# Predictions of a model fitted to DFT for materials that may not exist (not calculations)

| compound | space group | system | theory | remark | result |
|---|---|---|---|---|---|
| a-Ge₁₃Ti₁₂Hf₄.₃Si₄O₆₆.₇ | - | - | ML-r²SCAN with HSE06's shift | a learned potential made the glass; this method failed a lab check | estimated Tauc bandgap Eg 4.5 eV |
| K₂O₈Zr₃ | C2/m | - | ML-DFT-HSE06 | without LO-TO splitting | top zone-centre optical mode 792 cm^-1 |
| NiGeTeO6 | P-31c | - | ML-r²SCAN+U | - | G 84 GPa |
| NbSi2 on CdTe(001) | - | - | ML-DFT-r2SCAN | - | interfacial energy γ 1.5 J m-2 |
| F₈GaZn₂ | P1̄ | (112) face | ML-RPBE | - | RPBE ΔE_ads(*Cl) 1.1 eV |
| SiTi₂ | P6₂22 | - | ML-r²SCAN+rVV10 | - | estimated band-gap energy 0.0 eV |
| a-SnGeTeSe (atomic ratio Sn:Ge:Te:Se = 27:11:14:48) | - | - | ML-DFT-r2SCAN | a learned potential made the glass | static relative permittivity 25 |
| a-SiAsTe (atomic ratio Si:As:Te = 19:16:65) | - | - | an ML model of a learned potential | - | density 4.8 g cm⁻³ |
| SiAs | Ia-3d | - | ML-r²SCAN and r²SCAN+rVV10 | - | low-frequency dielectric constant 9 |
| K3Mg2CdF9 | P-3m1 | (0001) surface, from the bulk band edges | ML-DFT-r2SCAN | - | E_vac − E_VBM 7.1 eV |
| AuPt₅Si | P4/mmm | (111) face | ML-DFT-PBEsol | - | specific surface energy 1.8 J m-2 |
| magnesium metatitanate (MgTiO₃) | R3̄ | (0001) face, from the bulk band edges | ML-r²SCAN+U | - | E_vac − E_VBM 6.0 eV |
| Co₃GaGe₃ | F222 | neutral Ga vacancy (V_{Ga}), Ga-rich | ML-DFT-r2SCAN | - | energy of formation 0.9 eV |
| amorphous Ga10Ge3Te68Se19 | - | - | ML-DFT-HSE06 | a learned potential made the glass | estimated bandgap energy with band tails omitted 1.3 eV |
| Fe₄MgTc | F4̄3m | - | ML-DFT-r2SCAN | - | estimated band-gap energy 0.0 eV |
| alumina (0001) [R3̄c] with a barium calcium tungstate (112) [I4/m] overlayer | - | - | ML-r²SCAN+rVV10 | this method failed a lab check | ideal work of separation 1.9 J m-2 |
| yttrium orthovanadate (100) [I4₁/amd]/titanium dioxide (101) [P4₂/mnm] interface | - | - | ML-r²SCAN+rVV10 with HSE06 band edges | - | valence band step from the substrate to the film -1.2 eV |
| AgIrTe₄ | P2/m | (102) face | ML-r²SCAN+rVV10 | - | workfunction 5.0 eV |
| Co₂MgSnTe₄ | P1̄ | Sb-for-Sn substitution (Sb_{Sn}), in the growth that favours it most | ML-r²SCAN+rVV10 with HSE06 band edges | further charges may be stable | defect formation energy with EF halfway between the VBM and CBM 0.4 eV |
| Cl₄LiMgRb | P2₁/m | - | ML-r²SCAN+rVV10 | - | effective mass of holes 2.2 m₀ |
| La₈Mn₃Pt₂Ru₃ | Pm | - | ML-DFT-r2SCAN | - | K0 57 GPa |
| bilayer SnTe₂ | - | - | ML-r²SCAN+rVV10 | this method failed a lab check | W_sep 0.32 J m-2 |
| AlBi₅Mg₆ | Immm | - | ML-DFT-r2SCAN | - | formation enthalpy -0.2 eV/atom |
| CoMnRh₄S₈ | F4̄3m | neutral S vacancy (V_{S}), S-rich | ML-DFT-r2SCAN | - | energy of formation 2.9 eV |